Estimated by a model fitted to DFT

Within estimated HSE06, the Mo_C-S_C complex in 4H-SiC (remark: shallow levels aren't counted) is found to have a +3/+2 level below the conduction band minimum of 1.88 eV.
Within ML-predicted HSE06, an interstitial Cl atom and a single F interstitial side by side in alpha-quartz GeO2 (space group P3121) (remark: shallow levels aren't counted) is found to have a transition level above valence band (+1/0) of 0.8 eV.
Within ML-estimated HSE06, the nearest-neighbour pair of an interstitial H atom and B occupying one Hf site in monoclinic HfO2 is found to have a binding energy (positive if they attract) (B_Hf(-2) + H_i(-1) → B_Hf–H_i(-3)) of 0.69 eV.
A nearest-neighbor pair of substitutional W on the Ga sublattice and B replacing a Ga atom in zinc-blende GaAs was studied in ML-HSE06 (remark: shallow levels aren't counted), where its energy of the +2/+1 transition below the conduction band bottom equals 0.96 eV.